Estimated by a model fitted to DFT

compound	method	remark	work of separation [J/m²]
Im-3m Fe(110)/Fm-3m Ag(100) stack	ML-r2SCAN+rVV10	-	2.8
I4/mmm TiAl$_3$(001)/P-6m2 WC(11-20) stack	ML-r2SCAN+rVV10	-	4.5
P6$_3$/mmc Ru(10-10)/Pnma YCuS$_2$(100) stack	ML-r2SCAN+rVV10	this method failed a lab check: work of separation	1.9
La$_2$SiO$_5$(100) with a Cr(110) overlayer	ML-r2SCAN+rVV10	this method failed a lab check: a work of adhesion's change between two substrates	1.4
Cmcm Hf$_3$AlN(001)/Im-3m Cs(100) stack	ML-r2SCAN+rVV10	-	0.7
Fd-3m PrPt$_2$(111)/Fm-3m Pt(110) stack	ML-r2SCAN+rVV10	-	4.7
Pnma LaYO$_3$(001)/P2$_1$/c Sr$_2$B$_2$O$_5$(001) stack	ML-r2SCAN+rVV10	-	1.1
P4/mmm FePt(101)/P2$_1$/m ZrTe$_3$(001) stack	ML-r2SCAN+rVV10	-	1.2